| Formula | Symmetry | System | Method | Result |
|---|---|---|---|---|
| GeO (germanous oxide) | #31 | calculated at 300 K | ML-r2SCAN+rVV10 | lattice thermal diffusivity 6.0 mm²/s |
| Bi₂HgSe₄ | #12 | - | ML-r2SCAN+rVV10 shifted to the HSE06 gap | maximum theoretical PV efficiency for a 0.5-micrometer-thick absorber (direct absorption only) 22.8 % |
| FrKV₂Br₈ | #148 | - | ML-r2SCAN+U+rVV10 shifted to the HSE06 gap | Abbe no. 15.9 |
| Rb16K7VRh8Na48 | P1 | - | ML-HSEsol | μ0M 0.003 T |
| LiY2(OH)6Cl | P63/mcm | - | ML-r2SCAN+rVV10 | amorphous limit of the lattice thermal conductivity 1.30 W/m·K |
| La₃Al₁₁Ga₁₆Fe₁₀ | #111 | - | ML-r²SCAN | absorptive part of the interband relative permittivity at 1.5 eV 31.5 |
| BaZn₂P₂ | #164 | - | ML-r2SCAN + spin-orbit coupling | linear spin-splitting coefficient for holes 0.0000 eV Å |
| Ge4SeO3 | P-1 | Ga on Ge's site | ML-r2SCAN+rVV10, against HSE06's band edges | distance of the deepest charge transition level from the closer band edge 0.63 eV |
| La₃Ho₂In₂P₆Pt₈ | #139 | - | ML-r²SCAN | optical absorption per unit volume of a small spherical particle in water between 400 and 700 nm 14.2 μm²/μm³ |
| Be8TeS7 | F-43m | - | ML-HSE06 | magnetic moment 0.000 μ_B/atom |
| SrMnNb2N4 | Cmcm | - | ML-r²SCAN | absorptive part of the interband relative permittivity at 2 eV 14.8 |
| HfInFe6 | P4/mmm | - | ML-r²SCAN | smallest principal value of unscreened ħω_p 3.37 eV |